Estimated by a model fitted to DFT

SiC in P63mc, Zr migration by the vacancy mechanism, 4H, on C's site, paired with a vacancy of C, charge 0; surrogate r²SCAN; migration barrier: 5.14 eV